README: all listed values are machine-learned estimates of what the stated method would give and should not be cited as calculations or measurements. Some random noise has been added.

If ML-r2SCAN is used for Se on the Si sublattice at the interface of amorphous Ho2Si2O7 on Si(001) (remark: an idealized interface; a learned potential made the glass), the resulting segregation energy (minimum dopant energy over interface sites minus its energy within the semiconductor) is -1.31 eV.
The entry for the Ru_i defect bound to a vacant site bordered by three N in substitutional positions in silicon (remark: all defects neutral) records the ML-HSE06 incremental interstitial binding energy as about 2.36 eV.
Note that the ML-r2SCAN relaxed interfacial work of separation for Ta2C(0001) (anti-CdI2 structure) coated with Li(110), with Cl at 13.8 atoms per nm² at the boundary (remark: not checked against measurements) is 0.1 J/m².
[ML-HSE06] The defect-defect binding energy for a complex of an extra Ag atom between lattice sites and Ag at an interstitial site at nearest-neighbour separation in Si (Fd-3m) (remark: all defects neutral) is about 0.8 eV.
We report the ML-r2SCAN relaxed work of separation for an overlayer of In(101) on MgB2(10-11) (aluminium diboride structure) with 13.3 Cl atoms per square nanometre at the buried interface (remark: not checked against measurements) as 1.1 J/m².
Result for the Pt5Ga3/Si(001) interface with one Cl atom in an interstitial position (remark: an idealized interface), ML-r2SCAN level, interfacial segregation energy: -3.16 eV.
The entry for rock salt-type NbC(001) coated with Ru(0001), with a sheet density of 2.9e14 S atoms per cm² at the boundary (remark: this method has passed no lab check, and failed one on pairs that react) records the ML-r2SCAN+rVV10 relaxed adhesion energy (work per area to split the interface, minimized over which surface keeps the impurity) as 1.7 J/m2.
If you need the work of separation for the CuAu(101)/Li3PO4(110) (lithiophosphate structure) boundary decorated with an amount of O equivalent to 0.67 ML (remark: not checked against measurements), ML-r2SCAN gives about 0.46 J/m².
If ML-HSE06 is used for Te at a site normally held by O and an interstitial B atom in adjacent positions in the SrTiO3 (I4/mcm) lattice, the resulting defect-pair binding energy (all species neutral, positive for attraction) is -0.2 eV.
Q: What is the ML-r2SCAN+rVV10 relaxed separation work for an overlayer of W(110) on CrB-type NbB(010) with 1.1e15 H atoms per square centimetre at the buried interface (remark: this method has passed no lab check, and failed one on pairs that react)? A: 4.1 J/m2.
